Calculated results with some random noise added

monoclinic HfO2 (P21/c), (W_{Hf} + Vac_{O}) complex by approximate HSE06 → binding energy (positive if they attract) (W_Hf(0) + v_O(+1) → W_Hf–v_O(+1)) 0.74 eV